* Tm2PbSn [R-3m, rhombohedral]: ML-HSE06 (remark: 4f levels left out) estimated E_g 0.00 eV
* Ra2YbBiO6 [Fm-3m, cubic]: ML-HSE06 estimated E_g 3.39 eV
* CaAlIn [F-43m]: ML-HSE06 estimated E_g 0.00 eV
* BiPTeSeO [P21/c]: ML-HSE06+D3 estimated E_g 0.95 eV
* Rb2KMg3H9 [P-1]: ML-HSE06 estimated E_g 4.25 eV
* Rh5ZrIn6 [P-3m1, trigonal]: ML-HSE06 estimated E_g 0.00 eV
* AgCu3Ga4Te8 [P1, triclinic]: ML-HSE06 estimated E_g 1.29 eV
* Ba2GdNbO6 [I4/m, tetragonal]: ML-HSE06 estimated E_g 4.53 eV